Ga₆PdSi₂ (P6̄2m, #189) by ML-DFT (r2SCAN) → solar absorptance αs (opaque) 21.2 %
SnGa₂Sr₃Si (Imm2, #44) by ML-DFT (r2SCAN) → solar absorptance αs (opaque) 58.1 %
In₄NdAs₁₂ (Im3̄, #204) by ML-DFT (r2SCAN) → solar absorptance αs (opaque) 51.7 %
YMg₃Ba₂Ge₄ (P4̄m2, #115) by ML-DFT (r2SCAN) → solar absorptance αs (opaque) 52.9 %